Estimated by a model fitted to DFT

Task: estimate the surrogate r2SCAN+rVV10 result for P42/mnm IrO2(100) on Ia-3 Gd2O3(110) (remark: this method failed a lab check: work of separation).
Answer: interface separation energy 2.6 J/m^2

Task: estimate the surrogate r2SCAN+rVV10 result for the AlTi$_{4}$N$_{3}$(0001) [P6$_{3}$/mmc]/cobalt monogermanide (001) [C2/m] interface.
Answer: interface separation energy 4.6 J/m^2

Q: What does surrogate r2SCAN+rVV10 give for Pnma IrSi(010) on Pmmn Cu3Sn(001)?
A: The interface separation energy is 2.4 J/m^2.

Q: What does surrogate r2SCAN+rVV10 give for Fm-3m AcH2(110) on P63/mmc NiSb(10-11)?
A: The interface separation energy is 1.8 J/m^2.

Task: estimate the surrogate r2SCAN+rVV10 result for P63/mmc Ti3SiC2(0001) on R-3m Cs2O(0001) (remark: this method failed a lab check: work of separation).
Answer: interface separation energy 0.7 J/m^2

Q: What does surrogate r2SCAN+rVV10 give for the zirconium dihydride (112) [I4/mmm]/LiRhO$_{2}$(0001) [R$\bar{3}$m] interface (remark: this method failed a lab check: work of separation)?
A: The interface separation energy is 1.6 J/m^2.

Q: What does surrogate r2SCAN+rVV10 give for the yttrium monosilicide (010) [Cmcm]/Ni$_{3}$Sn$_{4}$(20$\bar{1}$) [C2/m] interface?
A: The interface separation energy is 2.3 J/m^2.

Task: estimate the surrogate r2SCAN+rVV10 result for the Zr$_{2}$InN(10$\bar{1}$0) [P6$_{3}$/mmc]/niobium nitride (10$\bar{1}$0) [P$\bar{6}$m2] interface.
Answer: interface separation energy 1.8 J/m^2